(CO2)3(Br2) in R-3c, (01-12) surface by ML-r2SCAN meta-GGA => ionization energy 7.35 eV
ZnSnAsP in No. 24, (102) slab by ML-r2SCAN+rVV10 => ionization energy 5.21 eV
aluminum sulfide (Al₂S₃) in No. 70, (010) slab by ML-r2SCAN meta-GGA => ionization energy 6.30 eV
RbH₂ICl₈ in No. 2, (101) slab by ML-r2SCAN+rVV10 => ionization energy 7.21 eV
AgCa2Sc2AsS4 in C2/m, (001) surface by ML-r2SCAN+rVV10 => ionization energy 4.58 eV
Sr₆RaZr(AlO₃)₆ in No. 148, (101̄7) slab by ML-r2SCAN meta-GGA => ionization energy 4.65 eV
P3N5 in P21/c, (001) surface by ML-r2SCAN meta-GGA => ionization energy 7.03 eV
NiPO₃ in No. 14, (010) slab by ML-r2SCAN+U => ionization energy 6.92 eV
Sr2V2O7 in P-1, (010) surface by ML-r2SCAN meta-GGA => ionization energy 7.13 eV
potassium radium molybdenum fluoride (K₃Ra₃MoF₂₂) in No. 132, (112) slab by ML-r2SCAN+U+rVV10 => ionization energy 8.07 eV
lithium aluminum carbide (LiAlC) in No. 166, (0001) slab by ML-r2SCAN+rVV10 => ionization energy 2.45 eV
potassium barium niobium oxide (KBa₂Nb₃O₁₀) in No. 123, (112) slab by ML-r2SCAN meta-GGA => ionization energy 5.76 eV
PoS3 in P2/m, (001) surface by ML-r2SCAN+rVV10 => ionization energy 5.59 eV
cesium lead gallium fluoride (CsPbGaF₆) in No. 149, (112̄2) slab by ML-r2SCAN meta-GGA => ionization energy 7.02 eV
silver cadmium indium sulfide (AgCd₂InS₄) in No. 121, (102) slab by ML-r2SCAN meta-GGA => ionization energy 5.98 eV
MgNiSb₂O₇ in No. 2, (001) slab by ML-r2SCAN+U => ionization energy 6.91 eV